Within ML-r²SCAN, orthorhombic Y6IrIn2 (#38) is found to have a largest magnetic moment from the spin density integrated over an atomic sphere of 0.20 μB.
triclinic C2H8F3CuNO (#2) was studied in ML-r2SCAN+rVV10, where its largest magnetic moment from the spin density integrated over an atomic sphere equals 0.75 μB.
Within ML-r2SCAN+U, monoclinic NaLiScFeAs4O14 (#5) is found to have a largest magnetic moment from the spin density integrated over an atomic sphere of 4.07 μB.
Within ML-r2SCAN+U, orthorhombic Ba3Mo2O7 (#71) is found to have a largest magnetic moment from the spin density integrated over an atomic sphere of 1.05 μB.
BaSr2Cd2Fe2Bi2P2 (I4/mmm) was studied in ML-r2SCAN+rVV10, where its largest magnetic moment from the spin density integrated over an atomic sphere equals 2.71 μB.
Within ML-r²SCAN, orthorhombic ScMn2HfC (#63) is found to have a largest magnetic moment from the spin density integrated over an atomic sphere of 2.46 μB.
monoclinic Li3Cr9O16 (#5) was studied in ML-r2SCAN+U, where its largest magnetic moment from the spin density integrated over an atomic sphere equals 2.43 μB.
tetragonal Ga2Co2Pt2ReAl (#115) was studied in ML-r²SCAN, where its largest magnetic moment from the spin density integrated over an atomic sphere equals 1.76 μB.
Within ML-r2SCAN+rVV10, C9H8FeO6 (P21) is found to have a largest magnetic moment from the spin density integrated over an atomic sphere of 3.26 μB.
monoclinic La2NiScO6 (#14) was studied in ML-r2SCAN+U, where its largest magnetic moment from the spin density integrated over an atomic sphere equals 0.96 μB.
triclinic GdMg2F8 (#2) was studied in ML-r²SCAN, where its largest magnetic moment from the spin density integrated over an atomic sphere equals 6.83 μB.
monoclinic Sr2V2CuSb2O11 (#12) was studied in ML-r2SCAN+U, where its largest magnetic moment from the spin density integrated over an atomic sphere equals 0.80 μB.
Within ML-r²SCAN, La2IrIn (P4/mmm) is found to have a largest magnetic moment from the spin density integrated over an atomic sphere of 0.18 μB.
Within ML-r2SCAN+U, monoclinic MgV4O6 (#11) is found to have a largest magnetic moment from the spin density integrated over an atomic sphere of 1.93 μB.
orthorhombic ReIrBi3 (#65) was studied in ML-r2SCAN+rVV10, where its largest magnetic moment from the spin density integrated over an atomic sphere equals 0.57 μB.
rhombohedral Y4MnRh2Zn (#166) was studied in ML-r²SCAN, where its largest magnetic moment from the spin density integrated over an atomic sphere equals 4.06 μB.
orthorhombic MnPt5Au6 (#71) was studied in ML-r²SCAN, where its largest magnetic moment from the spin density integrated over an atomic sphere equals 4.22 μB.
cubic barium manganese tungstate (Ba2MnWO6) (#225) was studied in ML-r2SCAN+U, where its largest magnetic moment from the spin density integrated over an atomic sphere equals 4.27 μB.
tetragonal Hf2CrIrPtRh2 (#123) was studied in ML-r²SCAN, where its largest magnetic moment from the spin density integrated over an atomic sphere equals 2.94 μB.
Within ML-r²SCAN, VCu2Be3 (P4/mmm) is found to have a largest magnetic moment from the spin density integrated over an atomic sphere of 1.19 μB.
Within ML-r²SCAN, VMnSi3 (Cmcm) is found to have a largest magnetic moment from the spin density integrated over an atomic sphere of 1.59 μB.
triclinic Mg2Co4TePO12 (#2) was studied in ML-r2SCAN+U, where its largest magnetic moment from the spin density integrated over an atomic sphere equals 2.66 μB.
CoSnMnO6 (P-3) was studied in ML-r2SCAN+U, where its largest magnetic moment from the spin density integrated over an atomic sphere equals 2.61 μB.
monoclinic K2VGa2Mo7S19 (#4) was studied in ML-r²SCAN, where its largest magnetic moment from the spin density integrated over an atomic sphere equals 1.26 μB.